Predictions of a model fitted to DFT.

We ran ML-HSE06 with spin–orbit coupling on the MgS<sub>0.125</sub>Se<sub>0.875</sub>/Ga<sub>0.75</sub>Al<sub>0.25</sub>P heterojunction on InP(001) (remark: this method failed a lab check) and found that its VBM of MgS<sub>0.125</sub>Se<sub>0.875</sub> relative to Ga<sub>0.75</sub>Al<sub>0.25</sub>P is -1.6 eV.
We ran ML-r2SCAN+rVV10 on Cs<sub>2</sub>AuIr in P4/nmm, no. 129 and found that its bulk modulus K is 14 GPa.
We ran ML-r2SCAN with HSE06 band edges on a NbRh/CdZnTe<sub>2</sub>(110) Schottky junction (remark: this method failed a lab check) and found that its Schottky barrier Φ<sub>n</sub> is 0.5 eV.
We ran ML-r2SCAN+rVV10 with HSE06 band edges on Os(0001) on La2SiO5(100) (X1 oxyorthosilicate structure) and found that its Schottky barrier Φ<sub>n</sub> is 3.1 eV.
We ran ML-DFT (PBEsol) on CaBeCu<sub>3</sub>SnPt<sub>2</sub> in I-4, no. 82 and found that its room-temperature resistivity is 18 μΩ cm.
We ran ML-r2SCAN meta-GGA on Co<sub>3</sub>CrSe<sub>4</sub> in P-43m, no. 215 and found that its formation energy per atom is -0.4 eV atom⁻¹.
When Sn(100) on Sr2TiO4(001) (K2NiF4 structure) is calculated with ML-r2SCAN+rVV10 with HSE06 band edges, the Schottky barrier Φ<sub>n</sub> is 0.3 eV.
We ran ML-r2SCAN meta-GGA on CaS4O13 in C2/c (remark: without LO-TO splitting) and found that its maximum zone-center phonon frequency (no LO-TO splitting) is 1429 1/cm.
We ran ML-r2SCAN+rVV10 on SiZrO<sub>x</sub>N<sub>y</sub> glass (Si:Zr = 83:17, O:N = 24:76) (remark: a learned potential made the glass) and found that its density is 3.4 g/cm^3.
We ran ML-r2SCAN meta-GGA on Ti<sub>3</sub>Be/amorphous Al<sub>2</sub>O<sub>3</sub>, with 7 interfacial O atoms per nm² (remark: a learned potential made the glass) and found that its work of separation with slabs frozen at the interface geometry is 2.4 J m-2.
We ran ML-r2SCAN meta-GGA on RhCu<sub>5</sub>Zn<sub>6</sub> in Cmmm, no. 65 and found that its unscreened plasma frequency is 6.5 eV.
We ran ML-r2SCAN+rVV10 on the (20-21) surface of LaMgCu2Bi3 in P63/m and found that its surface formation energy is 0.7 J m-2.
We ran ML-r2SCAN meta-GGA on Co at infinite dilution in fcc Pt and found that its enthalpy of dissolution of the solute from its elemental form is -0.6 eV.
When BaV(PO<sub>4</sub>)<sub>2</sub> in I2<sub>1</sub>2<sub>1</sub>2<sub>1</sub>, no. 24 is calculated with ML-r2SCAN+U (remark: without LO-TO splitting), the maximum zone-center phonon frequency (no LO-TO splitting) is 1177 1/cm.
When MgS0.125Te0.875/CdTe on CdTe(001) is calculated with ML-HSE06 with spin–orbit coupling (remark: this method failed a lab check), the CBM of CdTe relative to MgS<sub>0.125</sub>Te<sub>0.875</sub> is -0.9 eV.
When VSi2 on AlGaN2(000-1) is calculated with ML-r2SCAN with HSE06 band edges (remark: this method failed a lab check), the Schottky barrier Φ<sub>n</sub> is 0.8 eV.
We ran ML-r2SCAN meta-GGA on CaZn2Fe2Ni12 in I4/mmm and found that its formation energy per atom is -0.1 eV atom⁻¹.
We ran ML-DD-RSH-CAM on the N<sub>O</sub> defect in Rb<sub>2</sub>AgTaO<sub>4</sub> in P4/mmm, no. 123 (remark: further charges may be stable) and found that its acceptor ionization energy (0/−1) is 2.5 eV.
When LaMn2NTe2 in P2221 is calculated with ML-r2SCAN meta-GGA (remark: without LO-TO splitting), the maximum zone-center phonon frequency (no LO-TO splitting) is 605 1/cm.
We ran ML-r2SCAN+rVV10 on an I4/mmm Ba<sub>2</sub>ZnN<sub>2</sub>(001)/F-43m ZnTe(100) junction, fit 2 (remark: this method failed a lab check) and found that its interfacial work of separation is 1.1 J m-2.
When NaScO<sub>2</sub> in Cm, no. 8 is calculated with ML-r2SCAN meta-GGA, the high-frequency dielectric constant ε<sub>∞</sub> (r2SCAN) is 3.6.
When crystalline NiW/amorphous HfO<sub>2</sub>, with 2 interfacial O atoms per nm² is calculated with ML-r2SCAN meta-GGA (remark: a learned potential made the glass; this method failed a lab check), the EWF is 4.4 eV.
We ran ML-HSE06 hybrid DFT on Sr3Ca2Ti2N6 in C2/m and found that its estimated band gap is 2.7 eV.
When Fm-3m CaS(100) grown on Fd-3m ZnCr<sub>2</sub>O<sub>4</sub>(100) is calculated with ML-r2SCAN+rVV10 with HSE06 band edges, the VBM of CaS relative to ZnCr<sub>2</sub>O<sub>4</sub> is 0.9 eV.